Compound, Space group, System, Method, Remark, Electron affinity χ [eV]
Mg2AsN3(010) slab, C2/c, from the bulk band edges, ML-DFT-r2SCAN, -, 1.99
Ge8H8O2CoN2S2, C2/c, "(10-1) surface, from the bulk band edges", ML-DFT-HSE06, -, 3.02
CaRuF6(001) slab, P-1, from the bulk band edges, ML-DFT-HSE06, -, 6.09
CuMnF6(001) slab, P-1, from the bulk band edges, ML-DFT-r2SCAN, -, 7.79
Se16O31(001) slab, C2, from the bulk band edges, ML-DFT-HSE06, -, 3.32
HgMg2Te3(010) slab, Cc, from the bulk band edges, ML-DFT-HSE06, -, 3.97
LiMg2AlS4(100) slab, I-4, from the bulk band edges, ML-DFT-r2SCAN, -, 3.17
KYO2(001) slab, P21/c, from the bulk band edges, ML-DFT-HSE06, -, -0.43
Mg6ZnCdTe5Se3(1-10) slab, P-1, from the bulk band edges, ML-r2SCAN+rVV10, -, 3.54
Ce6AlGaCo2S14(001) slab, Pna21, from the bulk band edges, ML-DFT-r2SCAN, -, 4.55
AgCdGaS3(010) slab, Cm, from the bulk band edges, ML-DFT-HSE06, -, 4.51
Sr2PtO4(100) slab, Pbam, from the bulk band edges, ML-DFT-r2SCAN, -, 2.87
BaIn2O4(100) slab, I41/a, from the bulk band edges, ML-DFT-r2SCAN, -, 3.29
Na5SiAs3(10-2) slab, P21/c, from the bulk band edges, ML-DFT-HSE06, -, 1.59
tungsten oxytetrafluoride(231) slab, I4/m, from the bulk band edges, ML-DFT-HSE06, -, 5.11
calcium molybdate(111) slab, P-1, from the bulk band edges, ML-DFT-HSE06, -, 3.20
K2SnF6, P-3m1, "(0001) surface, from the bulk band edges", ML-DFT-HSE06, -, 1.75
Cu2Nb2O7(210) slab, Fdd2, from the bulk band edges, ML-DFT-HSE06, -, 4.85
Ag3AsS4, P-43n, "(321) surface, from the bulk band edges", ML-DFT-r2SCAN, -, 4.98
Tb2Zn(SO4)2(TeO3)2(100) slab, P-1, from the bulk band edges, ML-DFT-r2SCAN, 4f levels left out, 3.01
CuBSeTe(010) slab, Cc, from the bulk band edges, ML-DFT-r2SCAN, -, 3.42
La3TeSNO(20-1) slab, C2/m, from the bulk band edges, ML-DFT-r2SCAN, -, 2.92
As2O3, P-3m1, "(0001) surface, from the bulk band edges", ML-DFT-r2SCAN, -, 2.32
barium titanate(110) slab, Pm-3m, from the bulk band edges, ML-DFT-r2SCAN, -, 4.05